Q: What does ML-r²SCAN give for ordered Ba₀.₇₅Sr₀.₂₅ (P2/m)?
A: The mean atomic volume is 52 Å^3/atom.

Q: What does ML-r²SCAN give for Ca₃Zr₁₀Bi₈Ru₆ (P6₃mc)?
A: The mean atomic volume is 23 Å^3/atom.

Q: What does ML-r²SCAN give for Mg₉ScFe₃Ag₃ (Cmcm)?
A: The mean atomic volume is 19 Å^3/atom.

Q: What does ML-r²SCAN give for Y₄Sc₃AlB₂Rh₆O₂₄ (P1̄)?
A: The mean atomic volume is 11 Å^3/atom.

Q: What does ML-HSE06 give for Bi₂SbAuO₆ (Imm2)?
A: The mean atomic volume is 15 Å^3/atom.

Q: What does ML-LDA give for CsCu7Sn8 (P-3m1)?
A: The mean atomic volume is 21 Å^3/atom.

Task: estimate the ML-r²SCAN result for V₃Ni₉Ge₈ (P4/n).
Answer: mean atomic volume 13 Å^3/atom

Q: What does ML-r2SCAN+rVV10 give for KGaTe2 (I4/mmm)?
A: The mean atomic volume is 32 Å^3/atom.

Q: What does ML-r²SCAN give for Na₂CdTcI₇ (I4̄m2)?
A: The mean atomic volume is 38 Å^3/atom.

Task: estimate the ML-rev-vdW-DF2 result for arsenic (R3̄m).
Answer: mean atomic volume 21 Å^3/atom

Task: estimate the ML-r2SCAN+rVV10 result for La2AlSe4Br (Ama2).
Answer: mean atomic volume 28 Å^3/atom

Task: estimate the ML-r2SCAN+U result for Cd₂Sn₂₂O₃₃ (P3̄m1).
Answer: mean atomic volume 17 Å^3/atom